ML estimates for possibly hypothetical materials (not calculations):

Calculations on Dy2B2SeO9 (C2/c) (at T = 300 K) with ML-r2SCAN+rVV10 yield an ω at 90% κ_ph accumulation of 220 cm^-1.